Surrogate-model predictions

Q: What does estimated HSE06 give for C substituting for O directly beside Li on the Be sublattice in wurtzite BeO?
A: The binding energy (positive if they attract) (C_O(+1) + Li_Be(-1) → C_O–Li_Be(0)) is 1.32 eV.

Task: estimate the estimated HSE06 result for a complex of Ge at a site normally held by Zr and Se occupying one O site at nearest-neighbour separation in monoclinic ZrO2 (space group P21/c).
Answer: binding energy (positive if they attract) (Ge_Zr(-2) + Se_O(0) → Ge_Zr–Se_O(-2)) 0.66 eV

Task: estimate the surrogate HSE06 result for the Sn_La substitutional defect directly beside W at a site normally held by La in rhombohedral LaAlO3.
Answer: association energy for Sn_La(-1) + W_La(0) → Sn_La–W_La(-1) 0.45 eV

Q: What does surrogate HSE06 give for a F atom at an interstitial site beside Sc on the In site in crystalline InGaZnO4, with Ga and Zn ordered in rows?
A: The binding energy (positive if they attract) (Sc_In(0) + F_i(0) → Sc_In–F_i(0)) is 0.33 eV.